copper scandium oxide CuScO2 in P63/mmc, hexagonal, point defect Cr_Sc, in the growth that favours it most by ML-r²SCAN with HSE06 band edges (remark: further charges may be stable) -> defect formation energy of the -1 charge state for EF at the valence band edge 3.3 eV